Surrogate-model predictions

{"formula": "cubic VN (100)/cubic LaPd3 (111)", "xc": "ML-r2SCAN+rVV10", "work of separation [J/m²]": 1.84}
{"formula": "Na (110) deposited on TaN (10−11) (ε-TaN structure)", "xc": "ML-r2SCAN+rVV10", "remark": "this method has passed no lab check, and failed one on pairs that react", "work of separation [J/m²]": 1.42}
{"formula": "cubic V3Si (111)/fcc Co (111)", "xc": "ML-r2SCAN+rVV10", "work of separation [J/m²]": 4.44}
{"formula": "tetragonal ZrH2 (112)/tetragonal CaMoO4 (112)", "xc": "ML-r2SCAN+rVV10", "remark": "this method failed a lab check: work of separation", "work of separation [J/m²]": 1.48}
{"formula": "cubic VN (100)/cubic SrHg (100)", "xc": "ML-r2SCAN+rVV10", "work of separation [J/m²]": 1.4}
{"formula": "cubic ScSe (100)/rock-salt PaAs (100)", "xc": "ML-r2SCAN+rVV10", "work of separation [J/m²]": 0.94}
{"formula": "orthorhombic Ti9Se2 (100)/hexagonal TlInS2 (0001)", "xc": "ML-r2SCAN+rVV10", "remark": "this method failed a lab check: work of separation", "work of separation [J/m²]": 1.59}
{"formula": "P63/mmc Ru(10-10) on Pm-3m SmRh(110)", "xc": "ML-r2SCAN+rVV10", "work of separation [J/m²]": 3.78}
{"formula": "Pb(001) on KCl(110) (rock salt structure)", "xc": "ML-r2SCAN+rVV10", "remark": "this method failed a lab check: a work of adhesion's change between two substrates", "work of separation [J/m²]": 0.28}
{"formula": "orthorhombic AlGaN2 (010) [wurtzite (10-10)]/M-LiTa3O8 (010)", "xc": "ML-r2SCAN+rVV10", "work of separation [J/m²]": 1.99}
{"formula": "R-3m Y2C(0001) on P-31m InSiTe3(0001)", "xc": "ML-r2SCAN+rVV10", "remark": "this method failed a lab check: work of separation", "work of separation [J/m²]": 1.91}
{"formula": "P-62m Pd2Si(0001) on P42/m La2Pd2O5(110)", "xc": "ML-r2SCAN+rVV10", "remark": "this method failed a lab check: work of separation", "work of separation [J/m²]": 1.71}
{"formula": "rhombohedral B (11-20)/orthorhombic BeSiN2 (010)", "xc": "ML-r2SCAN+rVV10", "work of separation [J/m²]": 2.96}
{"formula": "I4/mcm W5Si3(100) on Pm-3m MgAg(110)", "xc": "ML-r2SCAN+rVV10", "work of separation [J/m²]": 2.14}
{"formula": "orthorhombic YSi (001)/AlB2-type YbSi2 (10-11)", "xc": "ML-r2SCAN+rVV10", "work of separation [J/m²]": 1.58}
{"formula": "P63mc PbI2(0001) on Pm-3m KMgH3(110)", "xc": "ML-r2SCAN+rVV10", "work of separation [J/m²]": 0.19}